ML estimates for materials that may not exist (not calculations)

At the ML-r2SCAN+rVV10 level, 65.2HfO2-27.8GeO2-7Nb2O5 glass (mol%) (remark: a learned potential made the glass) shows an energy of formation ΔE_f of -3.07 eV atom⁻¹.
At the ML-HSE06 level, monoclinic HgLiRbF4 [P21/m, no. 11] shows an ε_∞ of 2.30.
According to ML-r2SCAN, rhombohedral PtLi8O6(11-26) surface [R-3, no. 148] has an ionization energy of 3.62 eV.
According to ML-r2SCAN, the (10-10) surface of Ba3MgPbSe2S4 [P63/m] has an ionization energy of 4.24 eV.